Machine-learning estimates for materials that may not exist:

## AlSb0.5As0.5/In0.1875Al0.8125As0.25Sb0.75, strained to InAs (001)
ML-HSE06+SOC results
remark: this method failed a lab check
electron barrier from the first layer into the second: 0.3 eV

## Al0.5625In0.4375As/Al0.625Ga0.375As0.25Sb0.75, strained to InP (001)
ML-HSE06+SOC results
remark: this method failed a lab check
electron barrier from the first layer into the second: 0.4 eV

## InP/Hg0.3125Cd0.5Mg0.1875S0.875Se0.125, strained to InP (001)
ML-HSE06+SOC results
remark: this method failed a lab check
electron barrier from the first layer into the second: -0.4 eV

## GaP0.5As0.5/Al0.25Ga0.75As0.8125P0.1875, strained to GaAs (110)
ML-HSE06+SOC results
remark: this method failed a lab check
electron barrier from the first layer into the second: 0.1 eV